{"formula": "Hf3PdPt2In2Al", "sg": "Amm2", "xc": "ML-r²SCAN", "shear modulus G [GPa]": 71}
{"formula": "CoAl/α-Ga2O3 (0001) interface", "xc": "ML-r²SCAN", "interface energy [J m-2]": -1.8}
{"formula": "Pb2Sb2Te5 homobilayer", "xc": "ML-r²SCAN+rVV10", "remark": "this method failed a lab check", "interlayer separation energy [J m-2]": 0.32}
{"formula": "hexagonal AlRbF4", "sg": "P-62m, #189", "xc": "ML-r²SCAN", "ε∞": 2.0}
{"formula": "monoclinic MgCa2SiSe3S", "sg": "Cm, #8", "xc": "ML-HSE", "predicted electronic band gap [eV]": 1.9}
{"formula": "amorphous SiO2/HfO2 with an oxide layer of 75% La and 25% C", "xc": "ML-r²SCAN", "remark": "a learned potential made the glass; this method failed a lab check; the HfO2 is largely crystalline", "Vt shift [V]": -0.62}
{"formula": "rhombohedral B13N2", "sg": "R-3m, #166", "xc": "ML-r²SCAN", "ħω_p (r²SCAN) [eV]": 2.5}
{"formula": "orthorhombic Ga3Co2Nd", "sg": "Cmcm, #63", "xc": "ML-r²SCAN", "formation enthalpy [eV per atom]": -0.4}